Estimated by a model fitted to DFT

ML-r2SCAN+rVV10 run on tetragonal ZrH₂(112) grown on hexagonal Mg(101̄0) finished: work of separation W_sep = 1.71 J m-2